These calculated values have been blurred a little, so none is exact.

The table lists the approximate r2SCAN+rVV10 work of separation for Pnma Sr2Sn(001) on P42/mnm MnO2(101) as 2.76 J/m².
Based on approximate r2SCAN+rVV10, the work of separation for silver(111) deposited on N-ended ditantalum nitride (1̄21̄1) is estimated at about 1.66 J/m².
We consider tantalum pentoxide (100) on BiAlO₃(112̄0), for which the approximate r2SCAN+rVV10 work of separation is about 0.8 J/m².
Turning to CaPtO₃(001) on strontium telluride (100), the approximate r2SCAN+rVV10 work of separation amounts to 0.70 J/m².
